Compound	Functional	Remark	Electron barrier [eV]
a-Mg$_{0.7}$Zr$_{0.3}$O$_{2}$ on a 4H-SiC substrate	ML-r²SCAN with hybrid band edges	a learned potential made the glass; this method failed a lab check	0.74
a-Zn$_{0.9}$Ti$_{0.1}$O$_{1.1}$ on an InAs substrate	ML-r²SCAN with hybrid band edges	a learned potential made the glass; this method failed a lab check	1.18
a-NbSmO$_{4}$ on a 4H-SiC substrate	ML-r²SCAN with hybrid band edges	a learned potential made the glass; this method failed a lab check; 4f levels left out	-0.23
a-Er$_{0.5}$Ga$_{0.5}$O$_{0.91}$N$_{0.39}$ on a SiGe substrate	ML-r²SCAN with hybrid band edges	a learned potential made the glass; this method failed a lab check; 4f levels left out	0.98
amorphous Hf0.6Lu0.4O1.8 on GaN	ML-r²SCAN with hybrid band edges	a learned potential made the glass; this method failed a lab check	1.77
a-Zr$_{0.9}$Nb$_{0.1}$O$_{2.05}$ on a Si substrate	ML-r²SCAN with hybrid band edges	a learned potential made the glass; this method failed a lab check	0.85
a-Hf$_{2}$Tm$_{2}$O$_{7}$ on a 4H-SiC substrate	ML-r²SCAN with hybrid band edges	a learned potential made the glass; this method failed a lab check; 4f levels left out	0.54
a-GaO$_{1.29}$N$_{0.14}$ on a 4H-SiC substrate	ML-r²SCAN with hybrid band edges	a learned potential made the glass; this method failed a lab check	-1.13
a-Ti$_{0.7}$B$_{0.3}$O$_{1.85}$ on a GaN substrate	ML-r²SCAN with hybrid band edges	a learned potential made the glass; this method failed a lab check	0.98
amorphous Dy0.7Ho0.3O1.5 on GaN	ML-r²SCAN with hybrid band edges	a learned potential made the glass; this method failed a lab check; 4f levels left out	1.25
a-Hf$_{0.9}$P$_{0.1}$O$_{2.05}$ on a MoS$_{2}$ monolayer substrate	ML-r²SCAN with hybrid band edges	a learned potential made the glass; this method failed a lab check	2.37
amorphous B0.7Nb0.3O1.8 on GaN	ML-r²SCAN with hybrid band edges	a learned potential made the glass; this method failed a lab check	1.63
a-Sc$_{0.7}$Si$_{0.3}$O$_{1.65}$ on an InAs substrate	ML-r²SCAN with hybrid band edges	a learned potential made the glass; this method failed a lab check	3.88
a-DyO$_{0.33}$N$_{0.78}$ on a GaN substrate	ML-r²SCAN with hybrid band edges	a learned potential made the glass; this method failed a lab check; 4f levels left out	0.23
a-Ga$_{0.7}$Zr$_{0.3}$O$_{1.65}$ on a MoS$_{2}$ monolayer substrate	ML-r²SCAN with hybrid band edges	a learned potential made the glass; this method failed a lab check	0.97
a-Ga$_{0.9}$Ca$_{0.1}$O$_{1.24}$N$_{0.14}$ on a GaN substrate	ML-r²SCAN with hybrid band edges	a learned potential made the glass; this method failed a lab check	0.41
amorphous Zr0.6Al0.4O1.8 on 4H-SiC	ML-r²SCAN with hybrid band edges	a learned potential made the glass; this method failed a lab check	0.69
a-AlO$_{1.29}$N$_{0.14}$ on a 3C-SiC substrate	ML-r²SCAN with hybrid band edges	a learned potential made the glass; this method failed a lab check	2.29
amorphous Si0.9Sr0.1S1.9 on GaN	ML-r²SCAN with hybrid band edges	a learned potential made the glass; this method failed a lab check	2.34
a-Hf$_{0.9}$Si$_{0.1}$O$_{1.71}$N$_{0.19}$ on a 4H-SiC substrate	ML-r²SCAN with hybrid band edges	a learned potential made the glass; this method failed a lab check	0.83
a-Dy$_{0.6}$Ca$_{0.4}$O$_{1.3}$ on a GaN substrate	ML-r²SCAN with hybrid band edges	a learned potential made the glass; this method failed a lab check; 4f levels left out	1.25
a-Ga$_{2}$Si$_{2}$O$_{7}$ on a SiGe$_{3}$ substrate	ML-r²SCAN with hybrid band edges	a learned potential made the glass; this method failed a lab check	1.68
a-AlDyO$_{3}$ on a Ge substrate	ML-r²SCAN with hybrid band edges	a learned potential made the glass; this method failed a lab check; 4f levels left out	2.83
amorphous Ta0.9B0.1O2.4 on monolayer MoTe2	ML-r²SCAN with hybrid band edges	a learned potential made the glass; this method failed a lab check	0.44
amorphous Si2In2O7 on Si3Ge	ML-r²SCAN with hybrid band edges	a learned potential made the glass; this method failed a lab check	0.17
a-La$_{0.6}$Al$_{0.4}$O$_{0.91}$N$_{0.39}$ on a WSe$_{2}$ monolayer substrate	ML-r²SCAN with hybrid band edges	a learned potential made the glass; this method failed a lab check	2.23
a-Ca$_{2}$Nb$_{2}$O$_{7}$ on a Ga$_{2}$AsP substrate	ML-r²SCAN with hybrid band edges	a learned potential made the glass; this method failed a lab check	0.90
a-Y$_{0.9}$Ti$_{0.1}$O$_{1.55}$ on a WS$_{2}$ monolayer substrate	ML-r²SCAN with hybrid band edges	a learned potential made the glass; this method failed a lab check	3.06
a-TiO$_{1.71}$N$_{0.19}$ on a MoS$_{2}$ monolayer substrate	ML-r²SCAN with hybrid band edges	a learned potential made the glass; this method failed a lab check	0.34
amorphous P0.9Ge0.1O1.55 on GaN	ML-r²SCAN with hybrid band edges	a learned potential made the glass; this method failed a lab check	4.46
a-Sm$_{0.7}$Ra$_{0.3}$O$_{1.35}$ on a GaN substrate	ML-r²SCAN with hybrid band edges	a learned potential made the glass; this method failed a lab check; 4f levels left out	1.10
amorphous Pr0.7Ho0.3O1.5 on 4H-SiC	ML-r²SCAN with hybrid band edges	a learned potential made the glass; this method failed a lab check; 4f levels left out	-0.21